formula & method & remark & E_form [eV atom⁻¹] \\
\hline
a-Fe43B35Hf22 & ML-r2SCAN & a learned potential made the glass & -0.2 \\
non-crystalline Ti0.57Nb0.43O1.18N0.69 & ML-r²SCAN+rVV10 & a learned potential made the glass & -2.4 \\
non-crystalline TeO2-SiO2-TiO2 (molar ratio 58:35:7) & ML-r²SCAN+rVV10 & a learned potential made the glass & -1.9 \\
amorphous Ta83La14P3 oxide & ML-r²SCAN+rVV10 & a learned potential made the glass & -3.1 \\
non-crystalline Sr63Te22Se10Sb5 & ML-r²SCAN+rVV10 & a learned potential made the glass & -1.2 \\
non-crystalline As38Sn38Si24 & ML-r²SCAN+rVV10 & a learned potential made the glass & 0.0 \\
amorphous Ta51W28Ti21 oxide & ML-r²SCAN+rVV10 & a learned potential made the glass & -2.8 \\
non-crystalline La2O3-WO3-HfO2 (molar ratio 23.5:44.4:32.1) & ML-r²SCAN+rVV10 & a learned potential made the glass & -3.2 \\
non-crystalline SnO2-WO3-In2O3 (molar ratio 77.5:17.8:4.7) & ML-r²SCAN+rVV10 & a learned potential made the glass & -1.8 \\
amorphous P62Hf25Ta13 oxide & ML-r²SCAN+rVV10 & a learned potential made the glass & -2.8 \\
non-crystalline In2O3-WO3-SnO2 (molar ratio 72.4:13.8:13.8) & ML-r²SCAN+rVV10 & a learned potential made the glass & -1.8 \\
non-crystalline Te56Se27Si17 & ML-r²SCAN+rVV10 & a learned potential made the glass & -0.1 \\
amorphous W89In11 oxide & ML-r²SCAN+rVV10 & a learned potential made the glass & -2.2 \\
non-crystalline Bi2O3-P2O5 (molar ratio 87:13) & ML-r²SCAN+rVV10 & a learned potential made the glass & -1.5 \\
non-crystalline ZnO-Ga2O3 (molar ratio 90.7:9.3) & ML-r²SCAN+rVV10 & a learned potential made the glass & -1.6 \\
non-crystalline HfO2-B2O3-P2O5-ZnO (molar ratio 63.3:20.9:5.7:10.1) & ML-r²SCAN+rVV10 & a learned potential made the glass & -3.1 \\